Values estimated by a neural network for materials that may not exist (not first-principles results).

ML-r2SCAN with HSE06 band edges run on HfAl3 contact on InGaAs2(001) (remark: this method failed a lab check) finished: electron injection barrier = -0.19 eV
ML-r2SCAN+rVV10 run on film of HfW2(111) on Mg(0001) (remark: this method failed a lab check) finished: W_sep = 3.54 J m-2
ML-r2SCAN run on Cu3Ge2 in Cmcm, (Ge_Cu + Cu_Ge) defect complex, charge: 0 finished: total energy change on exchanging the positions of two nearby atoms = 1.02 eV
ML-r2SCAN+rVV10 run on amorphous La2O3-doped SiO2 (2 mol% La2O3) (remark: a learned potential made the glass) finished: density = 2.39 g/cc
ML-HSE06 with spin–orbit coupling run on Ga0.5625In0.4375As/AlP0.875As0.125 heterojunction grown on GaAs(001) (remark: this method failed a lab check) finished: valence-band offset (In0.4375Ga0.5625As minus AlAs0.125P0.875) = 1.01 eV
ML-r2SCAN run on RbCa2Au4 in Immm finished: ωp = 3.87 eV
ML-r2SCAN with HSE06 band edges run on HfNi2Ga contact on ZnSe(001) (remark: this method failed a lab check) finished: electron injection barrier = 0.96 eV
ML-r2SCAN run on In4Se3S3 in P3m1 finished: clamped-ion dielectric permittivity ε(∞) = 7.42
ML-HSE06+D3 run on NaCOF3 in P3m1 finished: estimated electronic band gap = 8.47 eV
ML-r2SCANh run on Hf3GeO8 in P-42c (remark: without LO-TO splitting) finished: maximum zone-center phonon frequency (no LO-TO splitting) = 808 cm^-1
ML-r2SCAN+rVV10 run on Fr2OsCl6 in Fm-3m (remark: without LO-TO splitting) finished: maximum zone-center phonon frequency (no LO-TO splitting) = 325 cm^-1
ML-r2SCAN+rVV10 with HSE06 band edges run on AlAs(110)/orthorhombic BaTiO3(010) interface finished: valence-band offset (AlAs minus BaTiO3) = 3.24 eV
ML-r2SCAN+rVV10 run on a-Zr0.8La0.2O1.68N0.15 (remark: a learned potential made the glass) finished: density = 5.66 g/cc
ML-r2SCAN+U run on LiFeGeO4 in P-1 (remark: without LO-TO splitting) finished: maximum zone-center phonon frequency (no LO-TO splitting) = 835 cm^-1
ML-r2SCAN run on SrU2S5 in P21/c finished: hole mass = 7.1 m0
ML-r2SCAN run on Sr6MgTi(BO3)6(3-2-12) in R-3, from the bulk band edges finished: ionization energy = 6.30 eV
ML-r2SCAN run on crystalline W3Tc/amorphous HfSiO4 (remark: a learned potential made the glass) finished: work of separation with slabs frozen at the interface geometry = 1.73 J m-2
ML-r2SCAN run on Sr2AlGaF10 in P-1 finished: formation energy per atom = -3.75 eV atom⁻¹
ML-r2SCAN run on Ta2RuFe(331) in Fm-3m finished: work function φ = 4.25 eV
ML-r2SCAN+rVV10 run on C6H6NO6P in P21 finished: conduction-band effective mass = 6.5 m0
ML-HSE06 run on Ni2PdZn2 in I4/mmm finished: estimated electronic band gap = 0.00 eV
ML-r2SCAN run on Ni4AlGe in Pmc21, (130) surface finished: surface energy σ = 1.85 J m-2
ML-r2SCAN run on amorphous SiO2-doped In2O3 (23 mol% SiO2) (remark: a learned potential made the glass) finished: ε(0) = 14.7
ML-r2SCAN+rVV10 run on Na2InCrTe4 in I-4 finished: direction-averaged phonon thermal conductivity of the isotopically pure crystal at 300 K from the Boltzmann transport equation with r2SCAN = 0.72 W/mK
ML-r2SCAN+D4 run on AcTi2Si2Sn3Te2 in C2 finished: formation energy per atom = -0.59 eV atom⁻¹
ML-r2SCAN+U+rVV10 run on Na2FeMnBr6 in P63/mmc finished: conduction-band effective mass = 12.2 m0
ML-r2SCAN with HSE06 band edges run on NASICON-type SrZr4(PO4)6, strontium-site lithium (Li_Sr) (remark: further charges may be stable) finished: (0/−) thermodynamic transition level above the valence band edge = 1.45 eV
ML-r2SCAN+rVV10 run on Ba2Na3Eu3Mg3Sb6As4 in Cmc21 finished: estimated electronic band gap = 0.00 eV
ML-r2SCAN+U+rVV10 run on Li3In3Ge6B2O21 in P-1 finished: conduction-band effective mass = 0.41 m0
ML-r2SCAN run on RhPS in Pca21 finished: incompressibility = 171 GPa
ML-r2SCAN run on Lu2Sc3Al2Ga3N10 in Cc finished: r2SCAN high-frequency relative permittivity = 6.27
ML-r2SCAN+rVV10 with HSE06 band edges run on R3m InSe(0001) on Pm-3m CsPbF3(110) finished: valence-band offset (InSe minus CsPbF3) = -0.56 eV